formula	space group	method	reflectance (dip in reflectance) [%]
Ca2SbSe	C2/m	ML-r²SCAN	16.7
La3Ni8Zn3	Immm	ML-r²SCAN	52.7
ordered Ba0.5Sr0.5Mg	P4/mmm	ML-r²SCAN	49.6
LaMgNiSi	R3m	ML-r²SCAN+rVV10	41.9
HfNbGa	P4/nmm	ML-r²SCAN	48.5
CaNbCrIr2	I-4m2	ML-r²SCAN	41.3
La2Pt4Ge3Si	P-4m2	ML-r²SCAN	37.8
Ta2V2SiGeN2	Fmmm	ML-r²SCAN	49.2
PdCoCuSn	F-43m	ML-r²SCAN	42.0
Pd8Pt2Ge	C2/m	ML-r²SCAN	60.0
BaSc(BO3)2	R-3	ML-r²SCAN	1.9
V6Pt13Zn4	Im-3m	ML-r²SCAN	56.8
Ni5CuZn6	Cmmm	ML-r²SCAN	35.9
La4Pd3Cu	Pmm2	ML-r²SCAN	41.5
Sr2TaPt4Ga3	P-4m2	ML-r²SCAN	45.3
Hf3Pt12In	P4/mmm	ML-r²SCAN	54.3